Estimated by a model fitted to DFT

The F_O-S_O pair in α-quartz SiO2 was studied in ML-HSE06 (remark: shallow levels aren't counted), where its location of ε(+2/+1) above the valence band edge equals 0.49 eV.
Within estimated HSE06, the Li_i-N_i complex in fluorite CaF2 (remark: shallow levels aren't counted) is found to have a E(+1/0) − E_VBM of 3.71 eV.
The Sr_Hf substitutional defect paired with Al at a site normally held by Hf at nearest-neighbour distance in polar orthorhombic HfO2 was studied in ML-predicted HSE06 (remark: shallow levels aren't counted), where its 0/-1 charge-state transition energy above the VBM equals 0.97 eV.
Cu in place of one Si atom beside substitutional B on the Ge sublattice in zinc-blende SiGe (an ordered alloy) was studied in ML-estimated HSE06 (remark: shallow levels aren't counted), where its 0/-1 level, VBM-referenced equals 0.19 eV.
I on O's site next to Si on In's site in bixbyite In2O3 was studied in ML-estimated HSE06 (remark: shallow levels aren't counted), where its transition level above valence band (+4/+2) equals 0.45 eV.
Br on Si's site next to Nb on Si's site in 4H-SiC was studied in estimated HSE06 (remark: shallow levels aren't counted), where its energy of the +1/0 transition above the valence band top equals 1.93 eV.
Within ML-predicted HSE06, hafnium replacing a gallium atom next to substitutional lithium on the gallium sublattice in wurtzite GaN (remark: shallow levels aren't counted) is found to have a ε(0/-1) − E_V of 0.73 eV.
Within surrogate HSE06, C replacing a Ga atom beside Be at a Ga site in β-Ga2O3 (remark: shallow levels aren't counted) is found to have a transition level for +2/+1 relative to the VBM of 0.58 eV.
Within ML-estimated HSE06, a nearest-neighbor pair of Ca in place of one Si atom and a B_Si substitution in β-Si3N4 (remark: shallow levels aren't counted) is found to have a ε(+1/0) referenced to the valence band edge of 0.37 eV.
A single O vacancy and Li occupying one Hf site on neighbouring sites in HfZrO4 [Pc] (an ordered alloy) was studied in surrogate HSE06 (remark: shallow levels aren't counted), where its +1/-1 thermodynamic level (from VBM) equals 1.31 eV.
Within ML-HSE06, Si on Zn's site next to Ta on Zn's site in wurtzite ZnO [P63mc] (remark: shallow levels aren't counted) is found to have a thermodynamic charge transition level (+4/+3) from the valence band of 1.46 eV.
Within surrogate HSE06, a complex of W on the Al site and a N_i interstitial in zinc-blende AlAs (remark: shallow levels aren't counted) is found to have a thermodynamic charge transition level (0/-1) from the valence band of 1.94 eV.
Si on the Al sublattice and interstitial O side by side in w-AlN was studied in ML-predicted HSE06 (remark: shallow levels aren't counted), where its (+1/-1) level measured from the valence band maximum equals 2.64 eV.
Within ML-predicted HSE06, a complex of Y on the Hf sublattice and the Si monovacancy at nearest-neighbour separation in HfSiO4 [I41/amd] (remark: shallow levels aren't counted) is found to have a ε(-1/-2) above the valence band maximum of 2.55 eV.
Re on Al's site next to Zr on Al's site in α-Al2O3 was studied in ML-predicted HSE06 (remark: shallow levels aren't counted), where its +4/+3 charge-state transition energy above the VBM equals 0.71 eV.
Ga substituting for O paired with Ta on the Ge site in rutile GeO2 [P42/mnm] was studied in ML-predicted HSE06 (remark: shallow levels aren't counted), where its +6/+4 charge-state transition energy above the VBM equals 0.76 eV.